Nb₄Ti₂TeC₂S₅ (P2/m) / ML-DFT-r2SCAN / plasma energy 2.6 eV
amorphous La₀.₉₄Si₀.₀₆O₁.₅₃ / ML-DFT-r2SCAN (remark: a learned potential made the glass) / dielectric constant κ (static) 26